Estimates, from a fitted model

The ML-estimated band gap characteristic of AlAs0.1Sb0.9 is 1.6 eV.
Bear in mind that Ba2SiSe2S2 has an ML-estimated band gap of 2.77 eV.
The ML-estimated highest phonon frequency of Sc9Al3O2 is generally given as 57.4 meV.
We take the ML-estimated characteristic Debye temperature of Dy2RhMg8 to be 331 K.
Just to confirm, the room-temperature ML-estimated Debye temperature of SrDy2Bi2 is 171 K.
Near room temperature, the ML-estimated Debye temperature θ_D of GdGa12 is 237 kelvins.
The ML-estimated index of refraction of C0.99N0.01 is of order 2.42.
We note that Ti0.94Ga0.06B1.97 has an ML-estimated elastic constant C44 of 250 GPa.
Mo0.77W0.23S2 (ML-estimated band gap: 1.57 eV)
The reference value for the ML-estimated static dielectric constant of BaTi0.4Te0.6O3 is 16.8.
props['Cs4Cd21S25 (#167)']['ML-estimated formation enthalpy'] = '-0.86 eV/atom'
The ML-estimated coefficient of thermal conductivity of K2BaI2Br2 is of order 1.26 W m⁻¹ K⁻¹.
IIRC the ML-estimated bulk modulus of Rb2SI6 (#128) is around 15.4 GPa.
yeah MnBr has an ML-estimated bandgap of 2.3 electronvolts
At room temperature, Nd3Sc5O12 has an ML-estimated thermal conductivity of 4.32 W/(m K).
AgBi(AsSe3)2 displays an ML-estimated band gap of 1.09 eV.